# Estimates from a network trained on simulations for materials that may not exist

Calculations on C14H9CuN6S in Ama2 with ML-r2SCAN+rVV10 yield a hole mass of 3.7 m₀.
With ML-r2SCAN+rVV10, we obtain for BaCdGeTe₄ in Ama2, no. 40 an electron effective mass m* of 0.35 m₀.
Calculations on HfTlICl₄ in Cmmm, no. 65 with ML-r2SCAN+rVV10 yield a hole mass of 1.12 m₀.
With ML-HSE06+SOC, we obtain for the interface of In₀.₃₇₅Al₀.₆₂₅N with In₀.₀₆₂₅Al₀.₉₃₇₅N, pseudomorphic on GaN(0001) (remark: this method failed a lab check) a valence band offset of the first layer with respect to the second layer of 0.60 eV.
Calculations on C3H4N2O2 in P21/c with ML-r2SCAN+rVV10 yield a hole mass of 6.3 m₀.
With ML-r2SCAN+rVV10, we obtain for Te₀.₈₈Si₀.₁₂O₀.₃₃N₁.₁₁ glass (remark: a learned potential made the glass) a Young's modulus of elasticity of 41.9 GPa.
Calculations on indium in cobalt at 800 K with ML-r2SCAN meta-GGA yield a grain-boundary segregation free energy ΔG_seg of -0.67 eV.
With ML-r2SCAN meta-GGA, we obtain for HfPtAu intermetallic in Pm, no. 6 a ΔEf of -0.99 eV atom⁻¹.
With ML-r2SCAN+rVV10, we obtain for monolayer GaS in contact with Zr(0001) an ideal work of separation (unrelaxed) of 5.73 J/m².
With ML-r2SCAN meta-GGA, we obtain for Pr5SbP2 in I4/mcm (remark: 4f levels left out) an estimated energy band gap of 0.00 eV.
With ML-r2SCAN meta-GGA, we obtain for a (112̄0)-oriented surface of MnFeAl intermetallic in P3m1, no. 156 a work function φ of 4.57 eV.
With ML-r2SCAN+rVV10, we obtain for the (010) surface of Rb4In2Cu4Te8As2S3 in C222 an ionization energy of 2.91 eV.
With ML-r2SCAN meta-GGA, we obtain for lithium strontium phosphide (Li₄SrP₂) in R3̄m, no. 166 an isotopically pure average lattice thermal conductivity at 300 K (r2SCAN, BTE) of 3.8 W/(m·K).
Calculations on amorphous Hf89Ti8Ta3 oxide with ML-r2SCAN+rVV10 (remark: a learned potential made the glass) yield a density of 9.07 g/cc.
With ML-r2SCAN+rVV10, we obtain for amorphous In23Ag73S4 (remark: a learned potential made the glass) a formation energy of -0.07 eV atom⁻¹.
With ML-r2SCAN+rVV10, we obtain for KRbHf4Br18 in P2/c a hole mass of 5.1 m₀.